| Formula | Space group | System | Functional | Remark | (+/0) thermodynamic transition level above the valence band edge [eV] |
|---|---|---|---|---|---|
| CaMgSi | Pnma | La on Ca's site | ML-r2SCAN with HSE06 band edges | further charges may be stable | 0.26 |
| rhombohedral CaGe2MgO6 | R-3 | Mg_{i} | ML-r2SCAN with HSE06 band edges | further charges may be stable | 4.80 |